Q: What does ML-r2SCAN+rVV10 give for (ZnO)0.788(In2O3)0.139(Al2O3)0.073 glass (remark: a learned potential made the glass)?
A: The Young's modulus is 99 GPa.

Task: estimate the ML-r2SCAN+rVV10 result for (ZrO2)0.699(SiO2)0.226(Ga2O3)0.075 glass (remark: a learned potential made the glass).
Answer: Young's modulus 117 GPa

Task: estimate the ML-r2SCAN+rVV10 result for amorphous In67Zn19Ga14 oxide (remark: a learned potential made the glass).
Answer: Young's modulus 107 GPa

Q: What does ML-r2SCAN+rVV10 give for Ge23Sb43Te16Se18 glass (remark: a learned potential made the glass)?
A: The Young's modulus is 29.4 GPa.

Task: estimate the ML-r2SCAN+rVV10 result for amorphous Bi7Se40Te53 (remark: a learned potential made the glass).
Answer: Young's modulus 18.0 GPa

Q: What does ML-r2SCAN+rVV10 give for (HfO2)0.788(TiO2)0.176(Al2O3)0.036 glass (remark: a learned potential made the glass)?
A: The Young's modulus is 147 GPa.

Q: What does ML-r2SCAN+rVV10 give for (HfO2)0.719(B2O3)0.132(Al2O3)0.066(GeO2)0.084 glass (remark: a learned potential made the glass)?
A: The Young's modulus is 125 GPa.

Q: What does ML-r2SCAN+rVV10 give for (BaO)0.444(GeO2)0.413(In2O3)0.058(SnO2)0.085 glass (remark: a learned potential made the glass)?
A: The Young's modulus is 54 GPa.

Q: What does ML-r2SCAN+rVV10 give for (GeO2)0.811(Nb2O5)0.111(SiO2)0.078 glass (remark: a learned potential made the glass)?
A: The Young's modulus is 47.3 GPa.

Task: estimate the ML-r2SCAN+rVV10 result for amorphous Si46Mo26Zr15La13 oxide (remark: a learned potential made the glass).
Answer: Young's modulus 61 GPa

Task: estimate the ML-r2SCAN+rVV10 result for amorphous Mo78La22 oxynitride with 5% N (remark: a learned potential made the glass).
Answer: Young's modulus 50.9 GPa

Q: What does ML-DFT (r2SCAN) give for amorphous Fe39B41Nb20 (remark: a learned potential made the glass; the modulus is about 15% above a fully relaxed glass's)?
A: The Young's modulus is 222 GPa.